{"formula": "H2Y", "sg": "Fm-3m, No. 225", "xc": "ML-r2SCAN", "electrical resistivity at 300 K [micro-ohm cm]": 15.8}
{"formula": "film of Nb3Ga on Ga2AsSb(001)", "xc": "ML-r2SCAN", "interfacial energy γ [J/m²]": 0.55}
{"formula": "amorphous SiO2–HfO2 dielectric stack incorporating a layer of La–B–O with cation fractions of 75% La and 25% B", "xc": "ML-r2SCAN", "remark": "a learned potential made the glass; this method failed a lab check; the HfO2 is largely crystalline", "threshold voltage shift [V]": -0.548}
{"formula": "GeMgSi", "sg": "Pnma, No. 62", "xc": "ML-r2SCAN", "ΔHf [eV per atom]": 0.06}
{"formula": "glassy Al0.6Mg0.22Ca0.13B0.05O1.325", "xc": "ML-r2SCAN", "remark": "a learned potential made the glass", "ε(0)": 8.9}
{"formula": "amorphous Si62Sc26Mg12 oxide", "xc": "ML-HSE06", "remark": "a learned potential made the glass", "estimated band gap Eg including band-tail states [eV]": 5.61}
{"formula": "Pd7Al12", "sg": "Cm", "case": "(010) surface", "xc": "ML-BEEF-vdW, on RPBE's structures", "ΔE_ads of H* (DFT, BEEF-vdW) [eV]": -0.16}
{"formula": "BeCd2SeTe2", "sg": "Cmc21, No. 36", "case": "gold on the cadmium site (Au_Cd)", "xc": "ML-r²SCAN+rVV10 with HSE06 band edges", "remark": "further charges may be stable", "(0/1-) CTL above the VBM [eV]": 0.60}
{"formula": "Bi8Cu3Ge3", "sg": "R-3m, No. 166", "xc": "ML-r²SCAN+rVV10", "ΔHf [eV per atom]": 0.17}
{"formula": "RaC4O4", "sg": "I4/mcm", "case": "(100) surface, from the bulk band edges", "xc": "ML-r2SCAN", "IP [eV]": 5.52}
{"formula": "amorphous Mg0.8Ba0.2O1 on SiGe3", "xc": "ML-r²SCAN with hybrid band edges", "remark": "a learned potential made the glass; this method failed a lab check", "electron tunneling barrier [eV]": 2.13}
{"formula": "FeGa2O4", "sg": "I41/amd, No. 141", "xc": "ML-r²SCAN+U", "modulus of rigidity (G) [GPa]": 70}